# Neural-network predictions for known or invented materials

We ran ML-r2SCAN meta-GGA on the (001) surface of LaCuTe2 (P21/c) and found that its ionization potential is 4.96 eV. We ran ML-r2SCAN meta-GGA on a (0 1 0) slab of Ca8O7(O2) (Immm) and found that its ionization potential is 4.04 eV. We ran ML-r2SCAN meta-GGA on a (1 0 1) slab of BeAl2C2 (I-4) and found that its ionization potential is 4.34 eV. We ran ML-r2SCAN meta-GGA on a (1 0 0) slab of SrTi5Al2Ni4O18 (I-4) and found that its ionization potential is 6.10 eV. When a (1 1 0) slab of Sm2MnInO6 (P2_1/c) is calculated with ML-r²SCAN+U (remark: 4f levels left out), the ionization potential is 4.86 eV. We ran ML-r2SCAN meta-GGA on a (1 0 -2) slab of Na3GaTe3 (P2_1/c) and found that its ionization potential is 4.63 eV. We ran ML-r2SCAN meta-GGA on a (1 3 1) slab of BSbO4 (Cmmm) and found that its ionization potential is 7.68 eV. We ran ML-r²SCAN+rVV10 on a (0 1 0) slab of ZnHfN2 (Pm) and found that its ionization potential is 4.57 eV. We ran ML-r2SCAN meta-GGA on a (1 1 1) slab of Nd7RhO12 (C2/c) (remark: 4f levels left out) and found that its ionization potential is 4.18 eV. We ran ML-r²SCAN+rVV10 on a (1 0 0) slab of SSe (P2_1/c) and found that its ionization potential is 5.64 eV. When the (210) surface of NaMgSb (Pnma) is calculated with ML-r2SCAN meta-GGA, the ionization potential is 4.35 eV. When a (10-14) slab of La7YIn16O24F24 (R3m) is calculated with ML-r²SCAN+rVV10, the ionization potential is 6.16 eV. When a (0 1 0) slab of Cs2MnTe2 (Ibam) is calculated with ML-r2SCAN meta-GGA, the ionization potential is 3.27 eV. We ran ML-r2SCAN meta-GGA on a (0 0 1) slab of CdAlSP (P2_1/c) and found that its ionization potential is 5.78 eV. When a (0 2 1) slab of Na4MnO4 (Cmcm) is calculated with ML-r2SCAN meta-GGA, the ionization potential is 2.58 eV. When the (112) surface of SrY2Cu2O6 (I4/mmm) is calculated with ML-r²SCAN+U+rVV10, the ionization potential is 5.08 eV. We ran ML-r2SCAN meta-GGA on a (01-18) slab of Tl3GeTe3 (R-3) and found that its ionization potential is 4.59 eV. When a (20-21) slab of La2PbAt2 (P-3m1) is calculated with ML-r2SCAN meta-GGA, the ionization potential is 3.97 eV. We ran ML-r2SCAN meta-GGA on a (01-12) slab of Rb2SeO3 (P-3m1) and found that its ionization potential is 4.98 eV. When a (2 0 1) slab of Ca2SnSe4 (Cmmm) is calculated with ML-r²SCAN+rVV10, the ionization potential is 5.45 eV. We ran ML-r²SCAN+rVV10 on a (1 0 1) slab of K2TeI4 (I4/m) and found that its ionization potential is 5.77 eV. We ran ML-r²SCAN+rVV10 on the (0001) surface of BaAs2O(BO3)2 (P63/m) and found that its ionization potential is 5.49 eV. We ran ML-r²SCAN+rVV10 on a (0001) slab of Bi2Mn2Te2Se3 (P-3m1) and found that its ionization potential is 5.20 eV. When a (1 0 -1) slab of double perovskite Y2CoRuO6 is calculated with ML-r²SCAN+U, the ionization potential is 4.77 eV. When a (0 1 0) slab of PbFe2O4 (Pnma) is calculated with ML-DFT (PBEsol), the ionization potential is 4.78 eV. When a (0 1 0) slab of BaHN (Cmc2_1) is calculated with ML-r2SCAN meta-GGA, the ionization potential is 2.46 eV. We ran ML-r2SCAN meta-GGA on a (10-14) slab of Cs2Sr2S3 (R-3m) and found that its ionization potential is 3.69 eV. We ran ML-r2SCAN meta-GGA on a (2 3 0) slab of CdBe3S4 (Pmc2_1) and found that its ionization potential is 6.51 eV. When a (0 1 0) slab of Sr2MgO2(SO4) (Cmme) is calculated with ML-r2SCAN meta-GGA, the ionization potential is 5.48 eV. When a (0 1 -1) slab of Cs2Cd3Se4 (P1) is calculated with ML-r²SCAN+rVV10, the ionization potential is 4.46 eV. When a (2 0 -1) slab of Fe2Nb2O7 (C2/m) is calculated with ML-r²SCAN+U, the ionization potential is 5.46 eV. When a (3 1 0) slab of Li4Cu2AlSn2BS10 (P222_1) is calculated with ML-r2SCAN meta-GGA, the ionization potential is 5.15 eV.